Estimates from a network trained on simulations for known or invented materials (not simulated directly):

Within ML-r²SCAN, a Ti2N/GaAs(110) Schottky contact is found to have an interface energy of 1.0 J/m².